Surrogate-model predictions.

ML-r²SCAN run on DyZrAs (I4/mmm) finished: bulk modulus B = 98 GPa
an ML model of a dielectric-dependent hybrid with spin–orbit coupling run on KNbO3/SrHfO3 heterojunction, coherently strained to (001)-oriented K0.5Ag0.5Ta0.75Sb0.25O3 (remark: this method failed a lab check) finished: valence-band edge of KNbO3 above that of SrHfO3 = 0.40 eV
ML-r²SCAN run on PdO2 (Pnma) finished: bulk modulus B = 119 GPa
ML-r2SCAN with HSE06's shift run on a-(Nb2O5)0.73(La2O3)0.27 (remark: a learned potential made the glass; this method failed a lab check) finished: predicted Tauc gap = 4.38 eV
ML-r2SCAN+rVV10 run on AgMg(110) deposited on HfC(110) (remark: this method failed a lab check) finished: work of separation (WoS) = 2.96 J/m2
ML-r2SCAN+rVV10 run on a-(Al2O3)0.421(Y2O3)0.167(ZrO2)0.27(BaO)0.143 (remark: a learned potential made the glass) finished: density ρ = 4.28 g/cm^3
ML-r²SCAN run on (Mo,Ca)O_x-inserted amorphous SiO2/HfO2 (inserted cations: 75% Mo, 25% Ca) (remark: a learned potential made the glass; this method failed a lab check; the HfO2 is largely crystalline) finished: gate threshold voltage shift = -0.419 V
an ML model of a dielectric-dependent hybrid with spin–orbit coupling run on β-AlGa0.75In0.25O3/β-In2O3 heterojunction, coherently strained to (010)-oriented β-Al0.5In0.5GaO3 (remark: this method failed a lab check) finished: conduction-band edge of β-In2O3 above that of β-AlIn0.25Ga0.75O3 = -1.88 eV
ML-r2SCAN+rVV10 on a learned potential's paths run on BPtO2F3 (Pc), fluorine diffusing interstitially, ion charge: -1, path: the easiest finished: migration barrier = 0.55 eV
ML-r2SCAN+rVV10 run on Ca6TcP4 (P63mc) finished: plasma energy ħω_p = 0.90 eV
ML-r2SCAN with HSE06 band edges run on AlAs (F-43m), oxygen on the arsenic site (O_As) (remark: further charges may be stable) finished: (-/0) thermodynamic transition level above the valence band edge = 1.46 eV
ML-r²SCAN run on Nd6In3Fe5Ni3Rh (Cmcm) finished: plasma energy ħω_p = 1.71 eV
ML-r2SCAN+rVV10 with HSE06 band edges run on Ti(0001) on ZrO2-ended BaZrO3(001) (cubic perovskite structure) finished: barrier height Φ_Bn = 0.57 eV
ML-r2SCAN+rVV10 run on Ir(111) deposited on NaTaO3(010) (remark: this method failed a lab check) finished: work of separation (WoS) = 0.68 J/m2
ML-r²SCAN run on Cu8In3Sn (R3m) finished: ΔH_f = 0.00 eV/atom
ML-r²SCAN run on Ba2SrF6 (Cmm2), neutral fluorine vacancy (V_F), F-rich finished: energy of formation = 6.50 eV
ML-PBEsol run on TbSiO (Cc) (remark: 4f levels left out) finished: predicted bandgap = 0.22 eV
ML-r²SCAN run on Ca2Zn7 (Cmcm), Zn and Ca on each other's sites, charge: 0 finished: antisite pair formation energy (nearby sites) = 1.76 eV
ML-HSE06, on the structure from r2SCAN+U run on Lu3SmFe4O12 (Pm) finished: ε_inf = 4.99
ML-r2SCAN+rVV10 with HSE06 band edges run on Fm-3m Rb2S(110) on F-43m GaAs(100) finished: valence-band edge of Rb2S above that of GaAs = -1.41 eV
ML-r2SCAN+rVV10 run on bilayer of CuI2 (remark: this method failed a lab check) finished: interlayer separation energy = 0.241 J/m2
ML-r2SCAN+rVV10 run on amorphous Hf79Ge21 oxynitride with 15% N (remark: a learned potential made the glass) finished: formation energy per atom = -3.02 eV/atom
ML-HSE06 run on K2YScS4 (P2/m) finished: predicted bandgap = 2.93 eV
ML-r2SCAN+rVV10 with HSE06 band edges run on film of TiAl3(001) (I4/mmm) on BaS(100) (Fm-3m) (remark: this method failed a lab check) finished: barrier height Φ_Bn = 0.28 eV